At the ML-r2SCAN+D3 level, a-As22Se78 (remark: a learned potential made the glass) shows an energy of formation (E_form) of 0.0 eV atom⁻¹.
According to ML-r2SCAN+D3, amorphous Sb21As7Se72 (remark: a learned potential made the glass) has an energy of formation (E_form) of -0.1 eV atom⁻¹.
According to ML-r2SCAN+D3, amorphous Ge22Si14Se64 (remark: a learned potential made the glass) has an energy of formation (E_form) of -0.3 eV atom⁻¹.
According to ML-DFT-r2SCAN, amorphous 43.8Al2O3–43.8SiO2–12.5La2O3 (mol%) (remark: a learned potential made the glass) has an energy of formation (E_form) of -3.2 eV atom⁻¹.
At the ML-DFT-r2SCAN level, amorphous Sb90Y10 oxynitride with 35% N (remark: a learned potential made the glass) shows an energy of formation (E_form) of -1.3 eV atom⁻¹.
At the ML-DFT-r2SCAN level, amorphous 37Ta2O5–33La2O3–30Al2O3 (mol%) (remark: a learned potential made the glass) shows an energy of formation (E_form) of -3.3 eV atom⁻¹.
At the ML-DFT-r2SCAN level, amorphous 65Al2O3–35La2O3 (mol%) (remark: a learned potential made the glass) shows an energy of formation (E_form) of -3.3 eV atom⁻¹.
According to ML-DFT-r2SCAN, a-AlO1.206N0.196 (remark: a learned potential made the glass) has an energy of formation (E_form) of -2.8 eV atom⁻¹.
According to ML-r2SCAN+D3, amorphous Sb11Si6Se51Te32 (remark: a learned potential made the glass) has an energy of formation (E_form) of -0.1 eV atom⁻¹.
At the ML-r2SCAN+D3 level, amorphous As38Ge10Se52 (remark: a learned potential made the glass) shows an energy of formation (E_form) of 0.0 eV atom⁻¹.
At the ML-r2SCAN+D3 level, a-Sb70Se3S27 (remark: a learned potential made the glass) shows an energy of formation (E_form) of -0.1 eV atom⁻¹.
According to ML-r2SCAN+D3, a-As25Te75 (remark: a learned potential made the glass) has an energy of formation (E_form) of 0.1 eV atom⁻¹.
At the ML-DFT-r2SCAN level, a-Si0.42Sc0.29La0.29O1.022N0.459 (remark: a learned potential made the glass) shows an energy of formation (E_form) of -2.8 eV atom⁻¹.
At the ML-DFT-r2SCAN level, amorphous As58La34Ti8 oxynitride with 40% N (remark: a learned potential made the glass) shows an energy of formation (E_form) of -1.9 eV atom⁻¹.
At the ML-DFT-r2SCAN level, amorphous 85.6SiO2–7Al2O3–7.5MgO (mol%) (remark: a learned potential made the glass) shows an energy of formation (E_form) of -2.9 eV atom⁻¹.
According to ML-DFT-r2SCAN, amorphous 80Ga2O3–20Sc2O3 (mol%) (remark: a learned potential made the glass) has an energy of formation (E_form) of -2.5 eV atom⁻¹.
At the ML-DFT-r2SCAN level, amorphous 46.3SiO2–22Y2O3–25.6SrO–6.1TiO2 (mol%) (remark: a learned potential made the glass) shows an energy of formation (E_form) of -3.4 eV atom⁻¹.
According to ML-r2SCAN+D3, a-Ge18Si13Te69 (remark: a learned potential made the glass) has an energy of formation (E_form) of 0.1 eV atom⁻¹.
According to ML-r2SCAN+D3, a-Ga21As4Te75 (remark: a learned potential made the glass) has an energy of formation (E_form) of -0.1 eV atom⁻¹.
According to ML-DFT-r2SCAN, amorphous 69.6MgO–10.5Sc2O3–19.9SiO2 (mol%) (remark: a learned potential made the glass) has an energy of formation (E_form) of -3.0 eV atom⁻¹.
At the ML-DFT-r2SCAN level, amorphous 29Al2O3–38.7MgO–32.3SiO2 (mol%) (remark: a learned potential made the glass) shows an energy of formation (E_form) of -3.0 eV atom⁻¹.
At the ML-r2SCAN+D3 level, a-Sb15As9Mg9Te67 (remark: a learned potential made the glass) shows an energy of formation (E_form) of -0.1 eV atom⁻¹.
At the ML-r2SCAN+D3 level, a-As21Sb7Ge4Se68 (remark: a learned potential made the glass) shows an energy of formation (E_form) of -0.1 eV atom⁻¹.
According to ML-DFT-r2SCAN, amorphous 52.7Al2O3–39.7SrO–7.6SiO2 (mol%) (remark: a learned potential made the glass) has an energy of formation (E_form) of -3.2 eV atom⁻¹.